Estimates for ideal, clean interfaces

* Pm-3m SrTiO3(100) on Imma Zn2SnO4(001) [spinel (100)]: ML-predicted r²SCAN+rVV10 ideal work of separation (W_sep) 1.5 J m-2
* TiRe (110) (Pm-3m) on Zr2Se (100) (Pnnm): ML-predicted r²SCAN+rVV10 ideal work of separation (W_sep) 2.9 J m-2
* VN (100) (Fm-3m) on CoSi (100) (P213): ML-predicted r²SCAN+rVV10 ideal work of separation (W_sep) 1.9 J m-2
* interface between Be (0001) and C49-type TiSi2 (010): ML-predicted r²SCAN+rVV10 (remark: this method has passed no lab check, and failed one on pairs that react) separation work 2.6 J m-2
* RuSe2 (100) (Pa-3) on KMnF3 (100) (Pm-3m): ML-predicted r²SCAN+rVV10 ideal work of separation (W_sep) 0.7 J m-2
* Pmmn Cu3Sn(001) on C2/m NbAs2(20-1): ML-predicted r²SCAN+rVV10 ideal work of separation (W_sep) 1.6 J m-2
* OsP2 (101) (Pnnm) on LaYO3 (001) (Pnma): ML-predicted r²SCAN+rVV10 ideal work of separation (W_sep) 1.7 J m-2
* Hf (10-10) (P63/mmc) on MnPd (110) (P4/mmm): ML-predicted r²SCAN+rVV10 ideal work of separation (W_sep) 3.8 J m-2
* Os (10-10) (P63/mmc) on Mo2N (100) (I41/amd): ML-predicted r²SCAN+rVV10 ideal work of separation (W_sep) 4.7 J m-2
* Fe3O4 (110) (Fd-3m) on LaRh (010) (Cmcm): ML-predicted r²SCAN+rVV10 ideal work of separation (W_sep) 2.1 J m-2
* interface between NiAl (110) and α-cristobalite-type SiO2 (001): ML-predicted r²SCAN+rVV10 (remark: this method failed a lab check: a work of adhesion's change between two substrates) separation work 2 J m-2
* interface between Ce (111) and NbN (110): ML-predicted r²SCAN+rVV10 (remark: this method has passed no lab check, and failed one on pairs that react) separation work 3.6 J m-2
* TaAs (103) (I41md) on TiAl (001) (P4/mmm): ML-predicted r²SCAN+rVV10 ideal work of separation (W_sep) 4.1 J m-2
* P63/mmc Cd(0001) on Fd-3m Pd13Te3(111): ML-predicted r²SCAN+rVV10 ideal work of separation (W_sep) 2.7 J m-2
* CoPt (101) (P4/mmm) on AlInN2 (010) (Pmc21) [wurtzite (10-10)]: ML-predicted r²SCAN+rVV10 (remark: this method failed a lab check: work of separation) ideal work of separation (W_sep) 1.9 J m-2
* Cmcm SrSn(111) on R-3m SmSI(0001): ML-predicted r²SCAN+rVV10 (remark: this method failed a lab check: work of separation) ideal work of separation (W_sep) 0.4 J m-2
* Im-3m W(110) on Pnma Pd3B(110): ML-predicted r²SCAN+rVV10 ideal work of separation (W_sep) 4.3 J m-2
* P-4m2 InGaAs2(112) [zincblende (110)] on Pnma BaBr2(100): ML-predicted r²SCAN+rVV10 ideal work of separation (W_sep) 0.4 J m-2
* Cr3C2 (001) (Pnma) on Cu3Sn (021) (Pmmn): ML-predicted r²SCAN+rVV10 ideal work of separation (W_sep) 3.1 J m-2
* Cmcm LaRh(001) on Pbam Bi2Al4O9(010): ML-predicted r²SCAN+rVV10 (remark: this method failed a lab check: work of separation) ideal work of separation (W_sep) 1.3 J m-2
* Ti2Se (010) (Pnnm) on LaMg (110) (Pm-3m): ML-predicted r²SCAN+rVV10 ideal work of separation (W_sep) 2.1 J m-2
* Ra (110) (Im-3m) on ZrN (100) (Fm-3m): ML-predicted r²SCAN+rVV10 ideal work of separation (W_sep) 0.7 J m-2
* La(111) on Ni2Si(100) (Co2Si structure): ML-predicted r²SCAN+rVV10 (remark: this method has passed no lab check, and failed one on pairs that react) separation work 3.2 J m-2
* TiPtGe (100) (F-43m) on BaBiO3 (111) (C2/m): ML-predicted r²SCAN+rVV10 ideal work of separation (W_sep) 2.8 J m-2